A machine-learned model estimated all of the following values to approximate the stated functional; they are not calculations or measurements. Some random noise has been added.

The table lists the ML-r2SCAN solute segregation energy (energy with the dopant at its preferred interface site less that with it in the semiconductor) for interstitial sodium at an interface site in the HfRu/Si(110) stack (remark: an idealized interface) as -1.0 eV.
Using ML-HSE06, we find that the association energy (energy released on pairing, with all species neutral) for a pair of adjacent defects in MoSe2 monolayer comprising an adsorbed carbon atom and one zinc atom adsorbed on the sheet is 1.6 eV.
For the interfacial segregation energy (energy at the preferred interface site, taking the semiconductor interior as zero) for one boron atom in place of a host Si atom at the interface of Nb3Ge on SiGe(110) (remark: an idealized interface), the ML-r2SCAN value is about -0.8 eV.
For one scandium atom adsorbed on the sheet and carbon on the S sublattice in adjacent positions in the MoS2 monolayer lattice, the binding energy (energy released when two neutral defects form a neutral pair) expected from ML-HSE06 is about 3.6 eV.
Here the bulk-to-interface transfer energy (dopant energy at the best interface site minus that in the semiconductor) for an extra lithium atom between lattice sites at an interface site in the Ga (α-gallium)/Si(110) stack (remark: an idealized interface) is given by ML-r2SCAN as about -0.9 eV.
ML-r2SCAN | the C_Si substitutional defect at the interface of V5Si3 (relaxed from COD 1539602) on SiGe(100) (remark: an idealized interface) | segregation energy | -1.9 eV
Note on one chromium atom in an interstitial position added to a complex of one vacancy and four C on adjoining lattice sites in diamond cubic Si (Fd-3m): neutral-interstitial binding energy with ML-HSE06 is about 2.2 eV.
Method: ML-HSE06; property: binding energy (energy released on pairing) for neutral defects; structure: Cr on Si's site next to Hf on Si's site in zinc-blende SiGe (F-43m, an ordered alloy); value: 0.3 eV.
We consider a defect pair of a vacancy on the Y sublattice and C on the O site in C-type Y$_{2}$O$_{3}$, for which the ML-HSE06 binding energy (positive if they attract) (between neutral defects) is 4.92 eV.
Checked the ML-HSE06 complex binding energy (neutral defects, positive if bound) for the (Pdᵢ + Sn_Si) complex in elemental silicon and got 0.0 eV.
ML-r2SCAN predicts the dopant segregation energy (positive if the dopant prefers the semiconductor interior to every interface site) for an interface between YGe (CrB type) and SiGe(100) containing ruthenium at an interstitial site (remark: an idealized interface) to be -2.37 eV.
The table lists the ML-HSE06 interstitial trapping energy for a single chlorine interstitial added to a complex of one vacancy and two Bi on adjoining lattice sites in diamond cubic Si (Fd-3m) (remark: all defects neutral) as about 2.7 eV.
Evaluating the segregation energy (minimum dopant energy over interface sites minus its energy within the semiconductor) for the a-Ta0.7La0.3O2.2/Si(100) interface with beryllium on a host lattice site (remark: an idealized interface; a learned potential made the glass) with ML-r2SCAN gives -1.40 eV.
